Estimates, from a fitted model

compound | ML-estimated relative permittivity
Li<sub>15</sub>YTa<sub>3</sub>NbO<sub>19</sub>, 17.0
CdAgPO<sub>4</sub>, 9.3
As<sub>1.7</sub>P<sub>0.3</sub>O<sub>3</sub> (space group P2<sub>1</sub>/c, No. 14), 7.9
VO<sub>2</sub>F, 23.3
BaMgGe2S6, 10.4
Pb<sub>2</sub>CBr<sub>1.2</sub>Cl<sub>0.8</sub>O<sub>3</sub>, 27.3
TaCoTeS6 (space group P21212), 15.2
KTi2SbO6, 69
BaTl<sub>2</sub>Nb<sub>2</sub>O<sub>7</sub> (space group I4/mmm, No. 139), 81
BaAlSiO<sub>4</sub>(OH) (space group P2<sub>1</sub>/c, No. 14), 8.9
NdZrSbO<sub>6</sub>, 17.8
CrCoHWO8, 8.4
BaLi<sub>2</sub>Nb<sub>2</sub>O<sub>7</sub>, 51
Sc0.2B0.8Mn2TaO6, 19.4
Cu<sub>2</sub>O<sub>4</sub>Si, 7.6
Mn<sub>3</sub>O(SO<sub>3</sub>)<sub>3</sub>, 8.3
Co2AsIO4, 7.3
Sr<sub>5</sub>Ta<sub>2.11</sub>Nb<sub>1.89</sub>O<sub>15</sub>, 34.9
RuAs<sub>2</sub>O<sub>7</sub>, 9.4
Be0.3Mg0.7O, 9.5
Mn<sub>8</sub>Nb<sub>4</sub>WO<sub>21</sub>, 23.2
Y4AlGe0.1Si0.9NO8, 11.9
Ba<sub>4</sub>PdO<sub>6</sub>, 16.7
Yb<sub>2</sub>Pd<sub>2</sub>Se<sub>7</sub>, 16.8
Ba<sub>2</sub>MgHgO<sub>4</sub> (space group P4/mmm, No. 123), 14.6
Na<sub>4</sub>Cr<sub>3</sub>MoO<sub>14</sub>, 7.3
Cs<sub>2</sub>ZnI<sub>4</sub> (space group Pnma, No. 62), 5.9
Na2V2PbO7, 14.6
Mg0.03Ni0.97O, 12.0
Hf<sub>3</sub>ZrO<sub>8</sub>, 21.4
HAuO<sub>2</sub>, 7.9
BaHBrO (space group P63mc), 8.4